Estimates, from a fitted model

Students should remember that CdZn₃Te₃S (space group No. 216) has an ML-estimated band gap E_g of 2.04 electron-volts.
Using CuIn0.06Ga0.94S1.88Se0.12? Its ML-estimated band gap energy is 2.55 eV.
Cs₂Mg₃S₄ / ML-estimated fundamental gap / 4.1 electronvolts
InAs₂S₄Cl (No. 12) features an ML-estimated bandgap of 2.23 eV.